All results below come from a machine-learned surrogate that estimates what the named method would give; none is a calculation or measurement. Some random noise has been added.

With ML-predicted r2SCAN+rVV10, the relaxed work of separation for N-ended ε-Fe2N-type Ta2N(11-21) coated with Ca(111), with 4.9e14 O atoms per square centimetre at the boundary (remark: this method has passed no lab check, and failed one on pairs that react) is 1.30 J/m2.
Result for Ag(111) deposited over N at an areal density of 3.6 nm^-2 on pseudobrookite-type Ta3N5(110) (remark: not checked against measurements), ML-predicted r2SCAN level, work of separation: about 0.69 J/m².
Based on ML-predicted HSE06, the neutral complex binding energy for one Cd atom in place of a host B atom adjacent to one As atom in place of a host N atom in BN (F-43m) is estimated at about -0.2 eV.
The ML-predicted HSE06 number for the defect binding energy (pair and separate parts all uncharged, positive means bound) of a single Pt atom replacing Si adjacent to the In-on-Si substitution in silicon is about 0.7 eV.
As for Pd(111) on BeO(10-10) (wurtzite structure) with 11.4 atoms of B per square nanometre between them (remark: not checked against measurements), the work of separation after relaxation with ML-predicted r2SCAN comes out at about 0.3 J/m2.
If you need the neutral-pair binding energy for substitutional Au on the Zn site immediately neighbouring interstitial N in ZnO, ML-predicted HSE06 gives 1.9 eV.
ML-predicted r2SCAN+rVV10 | rock salt-type TaN(110) coated with Cr(110), with 0.42 ML of F at the boundary (remark: this method has passed no lab check, and failed one on pairs that react) | interfacial work of separation (both surfaces relaxed, impurity retained by the one that binds it more strongly) | about 1.2 J/m2
